# Properties predicted by machine learning for real and hypothetical materials

## Ni alloyed with C (T = 700 K)
ML-r²SCAN results
Gibbs energy of GB segregation: -0.80 eV

## molybdenum (110) deposited on dinickel silicide (210)
ML-r2SCAN+rVV10 results
remark: this method failed a lab check
work of interfacial separation per unit area: 4.59 J/m^2

## AlF$_{6}$LiV (P312)
ML-r²SCAN results
bulk modulus K: 83 GPa

## Ca7Zr(BO3)6 (R-3), B vacancy, in the growth that favours it most
ML-r2SCAN with HSE06 band edges results
remark: further charges may be stable
formation energy for E$_{F}$ in the middle of the band gap: 2.80 eV

## Cs6Tl3AlSb4 (P63/mmc), (10-10) surface, from the bulk band edges
ML-HSE results
VBM depth below vacuum: 2.61 eV

## rhombohedral PdCoO$_{2}$ (01$\bar{1}$5)/orthorhombic AlGaN$_{2}$ (010) [wurtzite (10-10)]
ML-r2SCAN+rVV10 with HSE06 band edges results
remark: this method failed a lab check
φ$_{Bn}$: 2.38 eV

## Ag$_{4}$CrMoNa$_{4}$O$_{10}$ (I4)
ML-r²SCAN results
G: 27.5 GPa

## Fr2YBiSe4O16 (P1), Fr migration by the vacancy mechanism, charge: 2, path: the easiest
ML-HSE06 on a learned potential's paths results
migration energy barrier: 0.88 eV